Machine-learning estimates, not calculations

Ru7B3(0001) deposited on β-W(111); ML-estimated r2SCAN+rVV10; work of separation: 6.8 J/m²
Fe(100) deposited on Au(100); ML-estimated r2SCAN+rVV10; work of separation: 4.1 J/m²
Ag(111) deposited on ε-GaSe(0001); ML-estimated r2SCAN+rVV10 (remark: this method failed a lab check: work of separation); work of separation: 0.5 J/m²
I41/amd HfSiO4(101) on Fm-3m K2O(110); ML-estimated r2SCAN+rVV10; work of separation: 2.5 J/m²
Fm-3m MgO(100) on Pnnm RuP2(101); ML-estimated r2SCAN+rVV10; work of separation: 0.8 J/m²
ScB12(110) deposited on P(010); ML-estimated r2SCAN+rVV10 (remark: this method failed a lab check: work of separation); work of separation: 1.8 J/m²
Pd7Se4(010) deposited on Li3As(10-11); ML-estimated r2SCAN+rVV10 (remark: this method failed a lab check: work of separation); work of separation: 1.8 J/m²
tetragonal ZrO2(001) deposited on ZnV2O6(10-1); ML-estimated r2SCAN+rVV10; work of separation: 0.9 J/m²
NdMg2(100) deposited on HoTe(100); ML-estimated r2SCAN+rVV10; work of separation: 1.3 J/m²
Mg2GeO4(111) deposited on Ca2SnO4(010); ML-estimated r2SCAN+rVV10; work of separation: 2.6 J/m²
Nb2Se3(10-1) deposited on Ge4As2Te7(0001); ML-estimated r2SCAN+rVV10 (remark: this method failed a lab check: work of separation); work of separation: 0.3 J/m²
Ag(111) on LaInO3(001) (orthorhombic perovskite structure); ML-estimated r2SCAN+rVV10 (remark: this method failed a lab check: a work of adhesion's change between two substrates); work of separation: 1 J/m²
PtAl(100) deposited on YB4(001); ML-estimated r2SCAN+rVV10; work of separation: 3 J/m²
TiSi2(021) (Cmcm) deposited on NiGe(101); ML-estimated r2SCAN+rVV10; work of separation: 3 J/m²
PdCu3(100) deposited on Rh(110); ML-estimated r2SCAN+rVV10; work of separation: 4.2 J/m²
NaBr(100) deposited on BiInO3(010); ML-estimated r2SCAN+rVV10; work of separation: 0.5 J/m²